Estimated by a model fitted to DFT

formula  theory  remark  work of separation [J/m²]
Cmcm HfGe2(010) on Im-3 IrAs3(100)  ML-estimated r2SCAN+rVV10  this method failed a lab check: work of separation  2.1
Cu3Al(001) [Pmmn]/NbGa3(112) [I4/mmm] stack  ML-estimated r2SCAN+rVV10  -  2.8
Co(110) [Fm-3m]/CuAlO2(10-10) [P63/mmc] stack  ML-estimated r2SCAN+rVV10  this method failed a lab check: work of separation  1.3
P63/mmc Mg(10-11) on R-3m RbTbSe2(10-14)  ML-estimated r2SCAN+rVV10  this method failed a lab check: work of separation  0.6